Estimated by a model fitted to DFT

With estimated r2SCAN+rVV10, we obtain for Pnma LaCrO3(100) on Pmc21 AlGaN2(100) [wurtzite (11-20)] a work of separation W_sep of 2.8 J/m^2.
Calculations on P-6m2 WC(10-10) on Pnma ThS2(100) with estimated r2SCAN+rVV10 (remark: this method failed a lab check: work of separation) yield a work of separation W_sep of 0.9 J/m^2.
With estimated r2SCAN+rVV10, we obtain for P63/mmc Os (0001)/P-3m1 Ta2C (0001) a work of separation W_sep of 6.3 J/m^2.
Calculations on Cmc21 SrBi2Ta2O9 (100)/R-3m CaCN2 (01-12) with estimated r2SCAN+rVV10 yield a work of separation W_sep of 1 J/m^2.
With estimated r2SCAN+rVV10, we obtain for P4mm BaTiO3 (110)/Pm-3m SrTiO3 (110) a work of separation W_sep of 3 J/m^2.
With estimated r2SCAN+rVV10, we obtain for Pm-3m TiRe (110)/F-43m ZnS (110) (remark: this method failed a lab check: work of separation) a work of separation W_sep of 2.6 J/m^2.
With estimated r2SCAN+rVV10, we obtain for Pm-3m Na3OCl (110)/R-3c LaAlO3 (11-20) a work of separation W_sep of 1 J/m^2.
Calculations on R-3c PrAlO3(11-20) on R-3c LaAlO3(10-14) with estimated r2SCAN+rVV10 yield a work of separation W_sep of 3.7 J/m^2.
With estimated r2SCAN+rVV10, we obtain for Imma BaAg2 (011)/P-6m2 NbN (10-10) a work of separation W_sep of 1.5 J/m^2.
With estimated r2SCAN+rVV10, we obtain for P63/mmc Hf (0001)/Pnma NiSi (001) a work of separation W_sep of 4.6 J/m^2.
Calculations on P-62m Pd2Ge(11-21) on Pm-3m YPd3(111) with estimated r2SCAN+rVV10 yield a work of separation W_sep of 3 J/m^2.
Calculations on P63/mmc Re(0001) on P21/c As2Se3(010) with estimated r2SCAN+rVV10 (remark: this method failed a lab check: work of separation) yield a work of separation W_sep of 2.5 J/m^2.
Calculations on Pm-3m RuAl (111)/I4/mmm ZrH2 (101) with estimated r2SCAN+rVV10 yield a work of separation W_sep of 3.5 J/m^2.
Calculations on P4/mmm PdHg(101) on Pnma Ca2Ge(100) with estimated r2SCAN+rVV10 (remark: this method failed a lab check: work of separation) yield a work of separation W_sep of 1.4 J/m^2.
Calculations on Fm-3m CeO2 (110)/P63mc AlN (10-10) with estimated r2SCAN+rVV10 yield a work of separation W_sep of 1.9 J/m^2.
Calculations on I4/mcm Hf2Ge (101)/P63/mmc Zr2InN (0001) with estimated r2SCAN+rVV10 yield a work of separation W_sep of 3.2 J/m^2.
Calculations on Fd-3m LaRh2(111) on P21/c Pt5Se4(001) with estimated r2SCAN+rVV10 yield a work of separation W_sep of 2.3 J/m^2.
Calculations on Im-3m Li (110)/Pm-3m CsPbF3 (100) with estimated r2SCAN+rVV10 (remark: this method failed a lab check: work of separation) yield a work of separation W_sep of 0.9 J/m^2.
Calculations on P-3m1 Co2AlSi2(11-20) on Pnma SrSnO3(001) with estimated r2SCAN+rVV10 (remark: this method failed a lab check: work of separation) yield a work of separation W_sep of 1.9 J/m^2.
With estimated r2SCAN+rVV10, we obtain for I41md TaAs (103)/P-3m1 Mg3Sb2 (0001) (remark: this method failed a lab check: work of separation) a work of separation W_sep of 1.1 J/m^2.
With estimated r2SCAN+rVV10, we obtain for R-3m Ti5Al2C3 (0001)/Fd-3m ScNi2 (111) a work of separation W_sep of 4.5 J/m^2.
With estimated r2SCAN+rVV10, we obtain for Pm-3m CsAu (110)/Fd-3m CoAl2O4 (110) a work of separation W_sep of 0.8 J/m^2.
With estimated r2SCAN+rVV10, we obtain for Fm-3m Co2MnSi (110)/Pnnm RuSb2 (110) (remark: this method failed a lab check: work of separation) a work of separation W_sep of 2 J/m^2.
Calculations on I4/m Hf5Te4 (100)/P42/mnm RuO2 (100) with estimated r2SCAN+rVV10 yield a work of separation W_sep of 2.8 J/m^2.